According to ML-r²SCAN+rVV10, BaHgSiSe4 (space group Ama2) has a hole mass of 1.0 m_e.
At the ML-r²SCAN with HSE06 band edges level, Li substituting for Zn in Mg2ZnSeS2 (space group Cmc2_1) (defect formation energy minimized over growth conditions) (remark: further charges may be stable) shows a formation energy with Fermi level in mid gap of 0.1 eV.
According to ML-r²SCAN+rVV10, fcc Pt (110)/hexagonal PtSn (10-10), fit 2 (remark: this method failed a lab check) has a work of separation of 3.2 J/m².
According to ML-r2SCAN meta-GGA, LiGaTiGeO6 (space group P-1) has a shear modulus of 56 GPa.
At the ML-HSE06 with spin–orbit coupling level, the CdSe/Zn0.625Cd0.375Se0.375Te0.625 heterojunction, (001) orientation, at the in-plane lattice constant of ZnTe (remark: this method failed a lab check) shows a hole barrier from the first layer into the second of -0.6 eV.
At the ML-r²SCAN+rVV10 level, ordered ZnTe0.8Se0.2(100) (space group Imm2) shows an ionization energy of 5.5 eV.
According to ML-r²SCAN+rVV10, amorphous Si63Ca21B16 oxynitride with 24% N (remark: a learned potential made the glass) has a Young's modulus of 84 GPa.
According to ML-r²SCAN+rVV10, rhombohedral Sr2NBr (10-11)/chalcopyrite AgAlTe2 (101) (remark: this method failed a lab check) has a work of separation of 0.6 J/m².
At the ML-r2SCAN meta-GGA level, Y3Pt2Zn (space group P4/mmm) shows a shear modulus of 39 GPa.
At the ML-r2SCAN meta-GGA level, Y2Mg3Au4 (space group P-3m1) shows a plasma frequency of 4.7 eV.
At the ML-r²SCAN+rVV10 level, tetragonal Ga2AsP (100) [zincblende (110)]/tetragonal AgGaS2 (101) (remark: this method failed a lab check) shows a work of separation of 0.8 J/m².
At the ML-r2SCAN meta-GGA level, Y3P (space group Pnma) shows a formation energy of -0.9 eV/atom.
At the ML model of a dielectric-dependent hybrid with spin–orbit coupling level, SrZr0.5Ti0.5O3/PbTiO3 on SrGeO3(001) (remark: this method failed a lab check) shows a hole barrier from the first layer into the second of -1.4 eV.
According to ML-r²SCAN+rVV10 with HSE06 band edges, phase III KNO3 (11-20) grown on rhombohedral Sr2NBr (10-14) has a valence offset (film less substrate) of -3.9 eV.
According to ML-r²SCAN+rVV10 with HSE06 band edges, Ni (111)/single-layer GaTe (remark: this method failed a lab check) has an electron barrier of 0.7 eV.
According to ML-r²SCAN with HSE06 band edges, Li on Sb's site in LiSbO3 (space group R3c) (in the growth that favours it most) (remark: further charges may be stable) has a formation energy with Fermi level in mid gap of 5.6 eV.